Surrogate-model predictions

{"compound": "α-Al2O3", "system": "interstitial Cu atom adjacent to F substituting for O", "method": "ML-estimated HSE06", "charge-conserving binding energy for F_O(+1) + Cu_i(+1) → F_O–Cu_i(+2) [eV]": -0.23}
{"compound": "HfO2", "space_group": "P21/c", "system": "migration of interstitial iron, monoclinic, charge +2", "method": "estimated r2SCAN", "migration barrier [eV]": 3.47}